Estimates for ideal, clean interfaces

estimated r2SCAN+rVV10 predicts that P4₂/mnm MnF₂(100) with an I4̄2m V₃S(110) overlayer (remark: this method failed a lab check: work of separation) has an interfacial work of separation of 1.36 J/m^2.
estimated r2SCAN+rVV10 gives P6/mmm SrPd₅(0001) with a P4/mcc NbTe₄(111) overlayer an interfacial work of separation of 2.25 J/m^2.